formula  space group  case  theory  remark  result
Zr₃Cu₄Ge₄  No. 71  -  ML-DFT-r2SCAN  -  modulus of rigidity 72 GPa
AlGaN₂(10-10) with a ZrGe₂ overlayer  -  -  ML-r2SCAN with HSE06 band edges  this method failed a lab check  electron injection barrier 1.57 eV
Pr₄AlP₂ClO₁₂  No. 31  -  ML-DFT-HSE06  -  high-frequency dielectric constant ε∞ 3.33
YSe₃  No. 1  (101) facet, from the bulk band edges  ML-DFT-HSE06  -  ionization potential (IP) 5.73 eV